# Values estimated by a neural network for materials that may not exist (not first-principles results)

formula & symmetry & system & functional & ionization potential [eV] \\
\hline
ScCu3Se3 (11-23) surface & No. 148 & from the bulk band edges & ML-DFT (r2SCAN) & 4.78 \\